| Crystal | Space group | Theory | C12 [GPa] |
|---|---|---|---|
| Al1 Ge1 Se3 | P-31m | ML-r2SCAN+rVV10 | 40 |
| B2 Ge1 Ni1 Ta4 | I4/mcm | ML-r²SCAN | 156 |
| Al3 F32 Ga1 K4 Ni8 | Ccc2 | ML-r2SCAN+U | 38 |
| Sc12Ni5Sb | Immm | ML-r2SCAN+rVV10 | 60 |
| Ba1 Cu4 Ge2 Sr1 | P-6m2 | ML-r²SCAN | 48 |
| Co4 Mn3 | Immm | ML-r²SCAN | 125 |
| Au2 Pd1 Se1 | P-1 | ML-r2SCAN+rVV10 | 68 |
| C1 S4 Sb1 Sn1 | P21 | ML-r2SCAN+rVV10 | 11 |
| La3 O2 S3 Sc1 | P2 | ML-r2SCAN+rVV10 | 61 |
| La1 Li3 S3 | R-3 | ML-r2SCAN+rVV10 | 29 |
| Zn3MnSe4 | I-42m | ML-r²SCAN | 51 |
| Al2Te2S | C2221 | ML-r2SCAN+rVV10 | 16 |
| Tb2SCl4 | C2/c | ML-r²SCAN | 36 |
| Ba4 F10 Mg1 | I4/m | ML-r²SCAN | 46 |
| BaNiTi3O8 | R-3c | ML-r2SCAN+U | 110 |
| B2 Ba1 F8 | C2 | ML-r2SCAN+rVV10 | 20 |
| Al2 Ni16 Pt21 | Pnma | ML-r²SCAN | 181 |
| C15 Ge5 Ti8 Zr12 | P3m1 | ML-r²SCAN | 97 |
| Hf1 Sr1 | Cmcm | ML-r²SCAN | 18 |
| As1 P1 S2 Y4 | P2/m | ML-r2SCAN+rVV10 | 45 |
| C4 Cr1 Mn1 Mo1 | Imm2 | ML-r²SCAN | 143 |
| Cu1 Ge1 I1 O1 | Pmc21 | ML-r²SCAN | 15 |
| Al2 Sm1 Zn2 | I4/mmm | ML-r²SCAN | 41 |
| Cu3SnTe4 | I-42m | ML-r²SCAN | 49 |
| Cr1 Ga1 O3 Te3 Tl1 | P-4 | ML-r²SCAN | 29 |
| Cu1 Pt2 Ti4 | R-3m | ML-r²SCAN | 135 |
| Ba1 La1 Sb2 | P4/nmm | ML-r2SCAN+rVV10 | 35 |
| Cu1 Rh5 Y6 | Cmmm | ML-r²SCAN | 83 |
| As3 In2 Tl1 | I-4m2 | ML-r2SCAN+rVV10 | 28 |
| Ge2 La1 Rh3 | P6/mmm | ML-r²SCAN | 87 |
| In2 Li4 Pd1 | Cmmm | ML-r²SCAN | 31 |
| Au2 Na1 | Fd-3m | ML-r²SCAN | 63 |